Estimated by a model fitted to DFT

Task: estimate the ML-predicted r2SCAN+rVV10 result for cubic LaPt$_{2}$(111) on an orthorhombic barium bromide (001) substrate (remark: this method failed a lab check: work of separation).
Answer: work per unit area to separate the interface into two free surfaces 0.8 J/m^2

Task: estimate the ML-predicted r2SCAN+rVV10 result for P4/nmm NdSF(001) on P42/mnm GeO2(100).
Answer: work per unit area to separate the interface into two free surfaces 0.4 J/m^2

Q: What does ML-predicted r2SCAN+rVV10 give for hexagonal titanium(0001) on a rhombohedral arsenic(0001) substrate?
A: The work per unit area to separate the interface into two free surfaces is 2.4 J/m^2.

Task: estimate the ML-predicted r2SCAN+rVV10 result for trigonal Li$_{2}$CeP$_{2}$(0001) on an orthorhombic tin sesquisulfide (001) substrate.
Answer: work per unit area to separate the interface into two free surfaces 0.4 J/m^2

Task: estimate the ML-predicted r2SCAN+rVV10 result for D03 triiron aluminide (100) on a tetragonal diiron boride (101) substrate.
Answer: work per unit area to separate the interface into two free surfaces 4.6 J/m^2

Q: What does ML-predicted r2SCAN+rVV10 give for Ia-3 Y2O3(110) on P-43m Cu3VSe4(110)?
A: The work per unit area to separate the interface into two free surfaces is 1 J/m^2.

Task: estimate the ML-predicted r2SCAN+rVV10 result for trigonal zirconium disulfide (0001) on a rhombohedral bismuth selenide (0001) substrate.
Answer: work per unit area to separate the interface into two free surfaces 0.2 J/m^2

Q: What does ML-predicted r2SCAN+rVV10 give for cubic HfW$_{2}$(111) on an orthorhombic iron carbide (010) substrate?
A: The work per unit area to separate the interface into two free surfaces is 5.6 J/m^2.

Q: What does ML-predicted r2SCAN+rVV10 give for cubic TiRu(110) on a trigonal BaMg$_{2}$P$_{2}$(0001) substrate (remark: this method failed a lab check: work of separation)?
A: The work per unit area to separate the interface into two free surfaces is 1.8 J/m^2.

Task: estimate the ML-predicted r2SCAN+rVV10 result for rhombohedral RbDyS$_{2}$(0001) on a rhombohedral sodium yttrium sulfide (0001) substrate.
Answer: work per unit area to separate the interface into two free surfaces 1.2 J/m^2

Task: estimate the ML-predicted r2SCAN+rVV10 result for hexagonal Mo$_{2}$GaC(10-10) on a NaTl-type LiGa(110) substrate.
Answer: work per unit area to separate the interface into two free surfaces 1.8 J/m^2

Q: What does ML-predicted r2SCAN+rVV10 give for tetragonal PdHg(111) on an orthorhombic ZrPtGe(100) substrate?
A: The work per unit area to separate the interface into two free surfaces is 3.6 J/m^2.

Task: estimate the ML-predicted r2SCAN+rVV10 result for hexagonal InGaO$_{3}$(0001) on an orthorhombic platinum tetrafluoride (110) substrate.
Answer: work per unit area to separate the interface into two free surfaces 1.7 J/m^2

Q: What does ML-predicted r2SCAN+rVV10 give for hexagonal beryllium(0001) on a spinel magnesium orthogermanate (110) substrate (remark: this method failed a lab check: work of separation)?
A: The work per unit area to separate the interface into two free surfaces is 1.8 J/m^2.

Q: What does ML-predicted r2SCAN+rVV10 give for orthorhombic barium zinc fluoride (010) on a tetragonal thallium indium ditelluride (110) substrate?
A: The work per unit area to separate the interface into two free surfaces is 0.4 J/m^2.

Q: What does ML-predicted r2SCAN+rVV10 give for orthorhombic Ti$_{3}$B$_{4}$(001) on a tetragonal Ti$_{4}$O$_{5}$(100) substrate?
A: The work per unit area to separate the interface into two free surfaces is 2.6 J/m^2.

Task: estimate the ML-predicted r2SCAN+rVV10 result for Fm-3m Cu(111) on Cmcm BaPdS2(010) (remark: this method failed a lab check: work of separation).
Answer: work per unit area to separate the interface into two free surfaces 1.1 J/m^2

Task: estimate the ML-predicted r2SCAN+rVV10 result for Pnma Cr3C2(001) on Fm-3m PbS(100) (remark: this method failed a lab check: work of separation).
Answer: work per unit area to separate the interface into two free surfaces 2.4 J/m^2

Task: estimate the ML-predicted r2SCAN+rVV10 result for fluorite-type PtIn$_{2}$(110) on a hexagonal tungsten carbide (10-10) substrate.
Answer: work per unit area to separate the interface into two free surfaces 2.5 J/m^2

Task: estimate the ML-predicted r2SCAN+rVV10 result for β-Ta$_{2}$N(0001) on an α-Ti$_{3}$AlC$_{2}$(0001) substrate.
Answer: work per unit area to separate the interface into two free surfaces 6.1 J/m^2

Q: What does ML-predicted r2SCAN+rVV10 give for P213 RhSi(100) on P41212 TeO2(101) (remark: this method failed a lab check: work of separation)?
A: The work per unit area to separate the interface into two free surfaces is 1.2 J/m^2.

Q: What does ML-predicted r2SCAN+rVV10 give for hexagonal YGa$_{2}$(0001) on a hexagonal Ti$_{2}$InN(0001) substrate?
A: The work per unit area to separate the interface into two free surfaces is 3.9 J/m^2.

Task: estimate the ML-predicted r2SCAN+rVV10 result for orthorhombic platinum digermanide (101) on a cubic zirconium nitride (100) substrate.
Answer: work per unit area to separate the interface into two free surfaces 2.2 J/m^2

Task: estimate the ML-predicted r2SCAN+rVV10 result for R-3m Sr2NI(10-14) on Fm-3m HfO2(110).
Answer: work per unit area to separate the interface into two free surfaces 1.3 J/m^2

Q: What does ML-predicted r2SCAN+rVV10 give for orthorhombic lanthanum yttrium oxide (001) on a cubic indium arsenide (110) substrate?
A: The work per unit area to separate the interface into two free surfaces is 1.3 J/m^2.

Task: estimate the ML-predicted r2SCAN+rVV10 result for cubic magnesium aluminate (100) on a rhombohedral NaErS$_{2}$(10-14) substrate.
Answer: work per unit area to separate the interface into two free surfaces 1.4 J/m^2

Task: estimate the ML-predicted r2SCAN+rVV10 result for P-6m2 NbN(10-10) on I4/mmm MoSi2(101).
Answer: work per unit area to separate the interface into two free surfaces 2.5 J/m^2

Task: estimate the ML-predicted r2SCAN+rVV10 result for P-6m2 MoP(10-11) on I4/m Ti5Te4(100).
Answer: work per unit area to separate the interface into two free surfaces 1.3 J/m^2

Q: What does ML-predicted r2SCAN+rVV10 give for cubic potassium hexafluorosilicate (111) on a hexagonal BaAgSb(0001) substrate?
A: The work per unit area to separate the interface into two free surfaces is 0.4 J/m^2.

Q: What does ML-predicted r2SCAN+rVV10 give for body-centered tetragonal indium(110) on a tetragonal VNi$_{3}$(101) substrate?
A: The work per unit area to separate the interface into two free surfaces is 3.4 J/m^2.

Task: estimate the ML-predicted r2SCAN+rVV10 result for I4/m Ti5Se4(100) on Im-3m Mo(100).
Answer: work per unit area to separate the interface into two free surfaces 2.7 J/m^2

Task: estimate the ML-predicted r2SCAN+rVV10 result for half-Heusler niobium iron antimonide (110) on a cubic lead sulfide (110) substrate.
Answer: work per unit area to separate the interface into two free surfaces 2.1 J/m^2